According to ML-r2SCAN, a (0 0 1) slab of NiRh₅In₆ (space group P2/m) has a work function φ of 4.56 eV.
At the ML-r2SCAN level, La₁₆ZnGa₃CoF₃ (space group I4mm) shows an estimated band gap E_g of 0.00 eV.